Estimated by a model fitted to DFT

Calculations on yttrium disilicide (10-10) [P6/mmm] grown on tellurium(10-10) [P3121] with ML-estimated r²SCAN+rVV10 (remark: this method failed a lab check: work of separation) yield a work of separation of 0.6 J/m².

With ML-estimated r²SCAN+rVV10, we obtain for molybdenum dioxide (101) [P42/mnm] grown on NaScO2(0001) [R-3m] (remark: this method failed a lab check: work of separation) a work of separation of 0.7 J/m².

With ML-estimated r²SCAN+rVV10, we obtain for Im-3m V(111) on Pmmm KAuO2(001) (remark: this method failed a lab check: work of separation) a work of separation of 0.4 J/m².

Calculations on P63/mmc Os(10-10) on P4/mcc NbTe4(110) with ML-estimated r²SCAN+rVV10 yield a work of separation of 1.9 J/m².

Calculations on carbon(100) [Fd-3m] grown on sodium nitrate (10-14) [R-3c] with ML-estimated r²SCAN+rVV10 yield a work of separation of 0.4 J/m².

With ML-estimated r²SCAN+rVV10, we obtain for scandium trialuminide (100) [Pm-3m] grown on zinc gallium selenide (001) [I-4] (remark: this method failed a lab check: work of separation) a work of separation of 1.7 J/m².

With ML-estimated r²SCAN+rVV10, we obtain for the interface between platinum(111) and Al-terminated Ta2AlC(0001) (remark: this method has passed no lab check, and failed one on pairs that react) a work of separation of 5.1 J/m².

With ML-estimated r²SCAN+rVV10, we obtain for AuSn(10-11) [P63/mmc] grown on calcium selenide (100) [Fm-3m] (remark: this method failed a lab check: work of separation) a work of separation of 0.7 J/m².

With ML-estimated r²SCAN+rVV10, we obtain for platinum digermanide (101) [Pnnm] grown on Rb2HgO2(001) [I4/mmm] (remark: this method failed a lab check: work of separation) a work of separation of 0.4 J/m².

With ML-estimated r²SCAN+rVV10, we obtain for I4/mmm MoSi2(101) on Pnnm RuAs2(010) (remark: this method failed a lab check: work of separation) a work of separation of 2.3 J/m².

With ML-estimated r²SCAN+rVV10, we obtain for Ag3Sn(100) [Pmmn] grown on copper diselenide (001) [Pnnm] a work of separation of 1.1 J/m².

Calculations on ThNi2(0001) [P6/mmm] grown on rhodium(100) [Fm-3m] with ML-estimated r²SCAN+rVV10 yield a work of separation of 4.4 J/m².